According to ML-r2SCAN+rVV10, amorphous Nb59Zr31Te10 oxide (remark: a learned potential made the glass) has a mass density (ρ) of 4.82 g/cm³. At the ML-r2SCAN+rVV10 level, amorphous (Y2O3)0.449(HfO2)0.551 (remark: a learned potential made the glass) shows a mass density (ρ) of 6.83 g/cm³. According to ML-r2SCAN+rVV10, amorphous (Ta2O5)0.89(Bi2O3)0.11 (remark: a learned potential made the glass) has a mass density (ρ) of 7.69 g/cm³. According to ML-r²SCAN, amorphous Co66B31Fe3 (remark: a learned potential made the glass) has a mass density (ρ) of 8.03 g/cm³. According to ML-r2SCAN+rVV10, amorphous hafnium scandium zirconium oxynitride (Sc/(Hf+Sc+Zr) = 0.25, Zr/(Hf+Sc+Zr) = 0.09, N/(N+O) = 0.32) (remark: a learned potential made the glass) has a mass density (ρ) of 8.16 g/cm³. At the ML-r²SCAN level, amorphous Zr66B29Ta5 (remark: a learned potential made the glass) shows a mass density (ρ) of 6.70 g/cm³. At the ML-r2SCAN+rVV10 level, amorphous As15Se85 (remark: a learned potential made the glass) shows a mass density (ρ) of 4.26 g/cm³. At the ML-r2SCAN+rVV10 level, amorphous (PbO)0.71(Y2O3)0.29 (remark: a learned potential made the glass) shows a mass density (ρ) of 6.96 g/cm³. According to ML-r2SCAN+rVV10, amorphous (WO3)0.53(SiO2)0.36(HfO2)0.11 (remark: a learned potential made the glass) has a mass density (ρ) of 4.66 g/cm³. According to ML-r2SCAN+rVV10, amorphous Ge73W27 oxide (remark: a learned potential made the glass) has a mass density (ρ) of 4.26 g/cm³. According to ML-r2SCAN+rVV10, amorphous Hf25Ge36Se39 (remark: a learned potential made the glass) has a mass density (ρ) of 7.45 g/cm³. At the ML-r2SCAN+rVV10 level, amorphous (Y2O3)0.818(SiO2)0.182 (remark: a learned potential made the glass) shows a mass density (ρ) of 4.93 g/cm³. According to ML-r²SCAN, amorphous Ca66Ti34 (remark: a learned potential made the glass) has a mass density (ρ) of 2.12 g/cm³. According to ML-r2SCAN+rVV10, amorphous Sn47Zn36In17 oxide (remark: a learned potential made the glass) has a mass density (ρ) of 6.41 g/cm³. According to ML-r2SCAN+rVV10, amorphous Ge9Si4Te63Se24 (remark: a learned potential made the glass) has a mass density (ρ) of 5.13 g/cm³. According to ML-r2SCAN+rVV10, amorphous In10Ge7As10Te73 (remark: a learned potential made the glass) has a mass density (ρ) of 5.60 g/cm³. According to ML-r2SCAN+rVV10, amorphous Zr0.57La0.43O1.19N0.397 (remark: a learned potential made the glass) has a mass density (ρ) of 5.81 g/cm³. At the ML-r2SCAN+rVV10 level, amorphous Si45C27Ti14Al14 oxide (remark: a learned potential made the glass) shows a mass density (ρ) of 2.51 g/cm³. According to ML-r²SCAN, amorphous Ni42B46W12 (remark: a learned potential made the glass) has a mass density (ρ) of 9.45 g/cm³. At the ML-r²SCAN level, amorphous B79Nb13Si8 (remark: a learned potential made the glass) shows a mass density (ρ) of 5.33 g/cm³. According to ML-r2SCAN+rVV10, amorphous (ZrO2)0.925(Y2O3)0.075 (remark: a learned potential made the glass) has a mass density (ρ) of 5.48 g/cm³. At the ML-r²SCAN level, amorphous Ba53Mo13Co6B28 (remark: a learned potential made the glass) shows a mass density (ρ) of 4.60 g/cm³. At the ML-r2SCAN+rVV10 level, amorphous Ge26As19Se55 (remark: a learned potential made the glass) shows a mass density (ρ) of 4.36 g/cm³. At the ML-r2SCAN+rVV10 level, amorphous In8As8P10Se74 (remark: a learned potential made the glass) shows a mass density (ρ) of 4.38 g/cm³. At the ML-r2SCAN+rVV10 level, amorphous Si0.6Ti0.4O1.405N0.396 (remark: a learned potential made the glass) shows a mass density (ρ) of 3.01 g/cm³. At the ML-r2SCAN+rVV10 level, amorphous Ag23As77 (remark: a learned potential made the glass) shows a mass density (ρ) of 6.12 g/cm³. At the ML-r2SCAN+rVV10 level, amorphous Al66Sc18Hf16 oxynitride with 49% N (remark: a learned potential made the glass) shows a mass density (ρ) of 4.59 g/cm³. At the ML-r2SCAN+rVV10 level, amorphous (HfO2)0.93(SnO2)0.07 (remark: a learned potential made the glass) shows a mass density (ρ) of 9.33 g/cm³. At the ML-r2SCAN+rVV10 level, amorphous Hf0.66Zr0.34O0.412N1.059 (remark: a learned potential made the glass) shows a mass density (ρ) of 8.64 g/cm³. At the ML-r²SCAN level, amorphous Co34Zr30Fe23B13 (remark: a learned potential made the glass) shows a mass density (ρ) of 7.42 g/cm³. At the ML-r2SCAN+rVV10 level, amorphous (SiO2)0.753(Al2O3)0.176(GeO2)0.071 (remark: a learned potential made the glass) shows a mass density (ρ) of 2.48 g/cm³. At the ML-r2SCAN+rVV10 level, amorphous (La2O3)0.64(P2O5)0.29(B2O3)0.07 (remark: a learned potential made the glass) shows a mass density (ρ) of 5.25 g/cm³.